- KSb (P21/c), Se_Sb, in the growth environment that most promotes this defect: ML-r²SCAN+rVV10 with HSE06 band edges (remark: further charges may be stable) E_form (E_F at midgap) 1.23 eV
- RbUH2Cl8 (P-1): ML-r²SCAN+rVV10 average electron effective mass 18.4 m0
- ZnTcNi4IrO12 (P-1): ML-r²SCAN+U average electron effective mass 3.6 m0
- Na4Nd8NbOs3O24 (P21/c): ML-HSE06 hybrid DFT electronic part of the relative permittivity (ε_el) 4.40
- Be2CO4 (R-3): ML-r2SCAN meta-GGA α_V/3 at 300 K 3.8 ppm/K
- Ti8Co2ZnC8 (I4/mmm): ML-r2SCAN meta-GGA bulk modulus B_0 223 GPa
- trigonal La2O3(01-11)/Bi2Se3(0001): ML-r²SCAN+rVV10 (remark: this method failed a lab check) separation work 0.37 J m⁻²
- (100)-oriented Cd2PbSe3 surface (Imm2), from the bulk band edges: ML-r²SCAN+rVV10 IP 5.42 eV